Machine-learning estimates, not calculations

Calculations on RhSi(110) on Ti(10-10) with estimated r²SCAN+rVV10 yield an interface separation energy of 4.3 J/m^2. With estimated r²SCAN+rVV10, we obtain for NbSi2(10-10) on ThNi2(10-11) an interface separation energy of 3.6 J/m^2. With estimated r²SCAN+rVV10, we obtain for P4/mmm CuAu(110) on P42/nmc Nb4O5(101) an interface separation energy of 2.2 J/m^2. With estimated r²SCAN+rVV10, we obtain for P213 RuGe(100) on P42/mnm Bi2MgO6(100) an interface separation energy of 3 J/m^2. With estimated r²SCAN+rVV10, we obtain for Cu3Au(111) on BaTe3(101) (remark: this method failed a lab check: work of separation) an interface separation energy of 1.2 J/m^2. Calculations on Bi3Se4(0001) on Ti3O(0001) with estimated r²SCAN+rVV10 yield an interface separation energy of 3.3 J/m^2. Calculations on P63/m Nb3S4(10-10) on P42/mcm AgTaF6(110) with estimated r²SCAN+rVV10 (remark: this method failed a lab check: work of separation) yield an interface separation energy of 1.1 J/m^2. With estimated r²SCAN+rVV10, we obtain for NdZn(110) on Ni3N(11-21) an interface separation energy of 3.3 J/m^2.